compound, functional, remark, Young modulus [GPa]
non-crystalline hafnium magnesium silicon oxynitride (Hf0.45Mg0.37Si0.18O0.798N0.555), ML-r²SCAN+rVV10, a learned potential made the glass, 147
amorphous B67H33 at 1.626 g/cm³, ML-r²SCAN+rVV10, a learned potential made the glass, 112
non-crystalline LaBOx (La:B = 73:27), ML-r²SCAN+rVV10, a learned potential made the glass, 75
a-Ni0.75Mo0.13Ta0.12, ML-DFT (r2SCAN), a learned potential made the glass; the modulus is about 15% above a fully relaxed glass's, 144
a-Fe0.65Na0.28P0.07, ML-DFT (r2SCAN), a learned potential made the glass; the modulus is about 15% above a fully relaxed glass's, 57
"amorphous W–Ti–N–H (41 at.% W, 22 at.% Ti, 28 at.% N and 9 at.% H, ρ = 2.419 g/cm³)", ML-r²SCAN+rVV10, a learned potential made the glass, 247
non-crystalline Ta0.56Ti0.2La0.14Nb0.1Ox, ML-r²SCAN+rVV10, a learned potential made the glass, 91
non-crystalline hafnium aluminum oxynitride (Hf0.8Al0.2O1.2N0.467), ML-r²SCAN+rVV10, a learned potential made the glass, 164
non-crystalline Si0.52W0.36Zn0.12Ox, ML-r²SCAN+rVV10, a learned potential made the glass, 45
non-crystalline SiGeOx (Si:Ge = 69:31), ML-r²SCAN+rVV10, a learned potential made the glass, 60
amorphous Cu61Bi24Ta15 oxide, ML-r²SCAN+rVV10, a learned potential made the glass, 64
amorphous B41H38C21 at 1.297 g/cm³, ML-r²SCAN+rVV10, a learned potential made the glass, 55
amorphous Hf85Si12Ba3 oxide, ML-r²SCAN+rVV10, a learned potential made the glass, 133
non-crystalline P0.47Si0.41Ti0.07Mg0.05Ox, ML-r²SCAN+rVV10, a learned potential made the glass, 60
non-crystalline aluminum calcium boron oxynitride (Al0.48Ca0.28B0.24O1.222N0.092), ML-r²SCAN+rVV10, a learned potential made the glass, 88
non-crystalline silicon zirconium oxynitride (Si0.95Zr0.05O1.106N0.596), ML-r²SCAN+rVV10, a learned potential made the glass, 127
amorphous Ge72Si28 oxide, ML-r²SCAN+rVV10, a learned potential made the glass, 49
amorphous S30Se70, ML-r²SCAN+rVV10, a learned potential made the glass, 11
non-crystalline Sn0.37Ga0.26In0.21Zn0.16Ox, ML-r²SCAN+rVV10, a learned potential made the glass, 118
non-crystalline hafnium tantalum aluminum silicon oxynitride (Hf0.66Ta0.17Al0.13Si0.04O1.704N0.211), ML-r²SCAN+rVV10, a learned potential made the glass, 145
non-crystalline O0.44H0.28N0.15As0.13 (mass density 2.562 g cm⁻³), ML-r²SCAN+rVV10, a learned potential made the glass, 130
non-crystalline InGaAlOx (In:Ga:Al = 62:27:11), ML-r²SCAN+rVV10, a learned potential made the glass, 112
amorphous Si75B25 oxynitride with 60% N, ML-r²SCAN+rVV10, a learned potential made the glass, 160
non-crystalline Se0.54La0.38In0.08, ML-r²SCAN+rVV10, a learned potential made the glass, 45